Approximate values: calculated results with some random noise added.

The approximate DFT-HSE06 result for the triple acceptor level (2-/3-) below Ec of a missing aluminum atom (V(Al)) in α-alumina (R-3c, rhombohedral) (remark: v_Al can rearrange into a lower defect) is about 6.1 eV.
The table lists the approximate DFT-HSE06 double acceptor level (-/2-) below Ec for a zirconium–boron defect pair (Zr(Al)–B(Al)) in w-aluminum nitride (remark: some electrons of B_Al–Zr_Al(-2) may be the host's own) as about 0.41 eV.
For the donor ionization energy (+/0) of C on Ga's site next to C on Ga's site in wurtzite GaN (P63mc), approximate DFT-HSE06 yields 0.70 eV.
With the approximate DFT-HSE06 functional, the transition level (2-/4-) below Ec for a tungsten–scandium defect pair (W(Hf)–Sc(Hf)) in ordered Hf0.5Zr0.5O2 (Pc, monoclinic, modeled as an ordered alloy) (remark: some electrons of Sc_Hf–W_Hf(-4) may be the host's own) works out to 0.5 eV.
Our approximate DFT-HSE06 estimate of the transition level (2+/0) below Ec for a hydrogen–germanium defect pair (H(i)–Ge(Y)) in cubic yttrium oxide is about 2.8 eV.
According to approximate DFT-HSE06, the triple donor level (3+/2+) below Ec for Si on Sc's site next to Si on Sc's site in cubic Sc2O3 (Ia-3) equals 5.4 eV.
